# Surrogate-model predictions for materials that may not exist (not first-principles results)

Zr70H30 glass (density 2.171 g/cm³)
functional: ML-r²SCAN+rVV10
remark: a learned potential made the glass
elastic modulus: 86 GPa

orthorhombic PtZnNiO4 [Imma, no. 74]
functional: ML-DFT (r2SCAN)
incompressibility: 183 GPa

monoclinic CuS2O5 [C2/c, no. 15], point defect C(O)
functional: ML-hybrid DFT (HSE06)
remark: further charges may be stable
transition level ε(1-/0) measured from the VBM: 2.10 eV

monoclinic Co2Sr3O6 [C2/c, no. 15]
functional: ML-DFT (r2SCAN)
incompressibility: 114 GPa